Machine-learning estimates, not calculations

{"compound": "cubic TiW(100) [bcc (100)] on hexagonal CuS(0001)", "method": "estimated r²SCAN+rVV10", "work of separation [J/m²]": 5.1}
{"compound": "P-6m2 WC(10-10) on P42/nmc HgI2(001)", "method": "estimated r²SCAN+rVV10", "remark": "this method failed a lab check: work of separation", "work of separation [J/m²]": 0.42}
{"compound": "body-centered cubic Nb(110) on B3 AlSb(100)", "method": "estimated r²SCAN+rVV10", "remark": "this method failed a lab check: work of separation", "work of separation [J/m²]": 2.48}
{"compound": "Pnma Ca2SiO4(100) on P4mm BaTiO3(110)", "method": "estimated r²SCAN+rVV10", "work of separation [J/m²]": 1.11}